{"compound": "interface of LaYO₃ with LaAl₀.₂₅Lu₀.₇₅O₃, (001) orientation, at the in-plane lattice constant of LaYO₃", "method": "an ML model of a dielectric-dependent hybrid + spin-orbit coupling", "remark": "this method failed a lab check", "conduction-band edge of LaAl₀.₂₅Lu₀.₇₅O₃ above that of LaYO₃ [eV]": -0.3}
{"compound": "cubic Ta₆AlGa(1 1 1) surface", "space_group": "Pm3̄", "method": "ML-DFT-PBEsol", "work function Φ [eV]": 4.0}
{"compound": "film of ScTaO₄ on 4H-SiC", "method": "ML-r²SCAN with hybrid band edges", "remark": "a learned potential made the glass; this method failed a lab check", "conduction-band offset ΔEc (ScTaO₄ relative to 4H-SiC) [eV]": 0.4}
{"compound": "GaYAl4", "space_group": "F-43m", "method": "ML-DFT-r2SCAN", "estimated E_gap [eV]": 0.0}
{"compound": "monoclinic Sr₄Ru₄O₁₁(1 0 1̄) surface", "space_group": "Pm", "method": "ML-r²SCAN+rVV10", "work function Φ [eV]": 3.9}
{"compound": "tetragonal Ag₂BeI₄(1 0 1) surface", "space_group": "I4̄2m", "method": "ML-r²SCAN+rVV10", "ionization potential [eV]": 6.2}
{"compound": "rhombohedral K₄ZnF₆", "space_group": "R3̄c", "method": "ML-DFT-r2SCAN", "electron effective mass m* [m0]": 0.6}
{"compound": "SrTiO₃ (110) covered by Hf₃Te₂ (001)", "method": "ML-r²SCAN+rVV10", "remark": "this method failed a lab check", "W_sep [J m⁻²]": 0.4}